Within ML-r2SCAN, Mg2As3 in C2/m is found to have a high-frequency dielectric constant ε∞ (r2SCAN) of 11.9.